Approximate values: calculated results with some random noise added.

The approximate r²SCAN+rVV10 with HSE06 band edges result for the CBM of the top layer relative to the bottom layer of the GeI$_2$/MoS$_2$ vdW heterojunction is about 0.3 eV.
Checked the approximate r²SCAN with HSE06 band edges hole injection barrier for W$_3$Hf on a-SiO$_2$ (remark: a learned potential made the glass; doubtful) and got about 4.6 eV.
Result for Sc on Hf's site next to a vacancy of O in monoclinic HfO2 (P21/c), approximate HSE06 level, (−/2−) charge transition level below the CBM: 0.6 eV.
The value we adopt for the approximate r2SCAN interfacial segregation energy relative to bulk Si$_{0.75}$Ge$_{0.25}$ of interstitial Li at the Si$_{0.75}$Ge$_{0.25}$/Si(110) interface (0.6×10¹⁴ cm⁻²) (remark: the alloy is an ordered stand-in) is 0.1 eV.
Density functional theory with approximate r²SCAN+rVV10 puts the work of separation W$_{sep}$ for a C2/m Ga$_2$O$_3$ (100)/I$\bar{4}$2d ZnSnAs$_2$ (100) junction at 0.0 J m-2.
With the approximate r2SCAN functional, the complex binding energy for ($\mathrm{C_{O}}$-$\mathrm{W_{Hf}}$)$^{3-}$ formed from $\mathrm{C_{O}}^{2-}$ + $\mathrm{W_{Hf}}^{-}$ (positive means attraction) for C on O's site next to W on Hf's site in monoclinic HfO2 (P21/c) (remark: C_O–W_Hf can rearrange into a lower defect) works out to -0.18 eV.
The approximate r2SCAN (3+/+) charge transition level above the VBM for the $\mathrm{Si_{i}}$–$\mathrm{As_{Si}}$ pair in diamond cubic Si (Fd$\bar{3}$m) is about 0.39 eV.
In this work, the metastable (0/−) charge transition level below the CBM for the $\mathrm{Si_{Zr}}$–$\mathrm{Ge_{Zr}}$ pair in monoclinic ZrO$_2$ (P2$_1$/c) at the approximate HSE06 level is about 0.98 eV.
In the approximate PBE0 description of the $\mathrm{V_{Si}}$–$\mathrm{Ti_{Si}}$ pair in beta-Si$_3$N$_4$ (P6$_3$/m) (remark: the host may rearrange around Ti_Si–v_Si(-2); Ti_Si–v_Si can rearrange into a lower defect; v_Si can rearrange into a lower defect), the complex binding energy for ($\mathrm{Ti_{Si}}$-$\mathrm{V_{Si}}$)$^{2-}$ formed from $\mathrm{Ti_{Si}}^{0}$ + $\mathrm{V_{Si}}^{2-}$ (positive means attraction) is about 0.7 eV.
For the Ge/Si$_{0.25}$Ge$_{0.75}$(001) heterojunction with an interfacial Ge or Si atom replaced by Sb (0.79×10¹⁴ cm⁻²) (remark: the alloy is an ordered stand-in), we find the approximate r2SCAN dopant segregation energy (interface minus Ge bulk) to be about 0.04 eV.
Property: vacancy formation energy E$_f$; system: migration of the $\mathrm{Co_{Ru}}$–$\mathrm{V_{Ru}}$ pair in Ru (P6$_3$/mmc, hcp); approximate r2SCAN value: about 2.78 eV.
If approximate r2SCAN is used for migration of the $\mathrm{Re_{Ru}}$–$\mathrm{V_{Ru}}$ pair in Ru (P6$_3$/mmc, hcp), the resulting solute-vacancy binding energy (positive when binding is favorable) is 0.0 eV.
Property: VBM of the first layer relative to the second layer; system: ZnS0.1875Se0.8125/Ge on Ge(110); approximate HSE06 with spin–orbit coupling value: -1.72 eV.
Estimated hole injection barrier for ScH2 on ZnO(000-1) (remark: this method failed its lab check) (approximate r²SCAN with HSE06 band edges): about 1.68 eV.
Applied to the O interstitial at the interface between the Ge layer and the underlying Si$_{0.25}$Ge$_{0.75}$(001) (1.59×10¹⁴ cm⁻²) (remark: the alloy is an ordered stand-in), approximate r2SCAN gives the dopant energy in bulk Ge relative to bulk Si$_{0.25}$Ge$_{0.75}$ as 1.84 eV.
Within approximate r²SCAN (VASP, relaxed), the shift in the Schottky barrier for electrons for Se for Si in plane 2 (site 1, with 2 Ge and 2 Si as neighbours) at a contact of amorphous Ti0.50(Si,Ge)0.50 on Si0.5Ge0.5, wide sample 4 comes to 0.0 eV.
Approximate r²SCAN+rVV10 with HSE06 band edges predicts the CBM of the film relative to the substrate for P-4m2 InGaAs2(100) [zincblende (110)] on R-3m RbLuS2(10-14) to be about -0.9 eV.
For a system consisting of F-43m VFeSb(110) on Pm-3m KHgF3(110), the approximate r²SCAN+rVV10 with HSE06 band edges CBM of the film relative to the substrate is -0.05 eV.
